These calculated values have been blurred a little, so none is exact

monoclinic HfO2 (space group P21/c), Mg substituting for Hf next to a Nb_Hf substitution | approximate HSE06 | -1/-2 level relative to the VBM: 4.09 eV